Machine-learning estimates, not calculations

* alpha-Al2O3 (R-3c), Sc_Al substitutional defect with Fe substituting for Al as its nearest neighbour: estimated HSE06 energy gain upon Fe_Al(0) + Sc_Al(0) → Fe_Al–Sc_Al(0) 0.14 eV
* wurtzite GaN, Li on Ga's site next to interstitial Ni: estimated HSE06 pair binding energy at total charge +1 2.62 eV
* monoclinic HfO2, nearest-neighbour configuration of La on the Hf sublattice and a single Na interstitial: ML-estimated HSE06 binding energy (Fermi level at the conduction band's bottom) 0.12 eV
* monoclinic ZrO2, one Ti atom in place of a host Zr atom directly beside Mn at a site normally held by Zr: surrogate HSE06 charge-conserving binding energy for Mn_Zr(-1) + Ti_Zr(0) → Mn_Zr–Ti_Zr(-1) 0.18 eV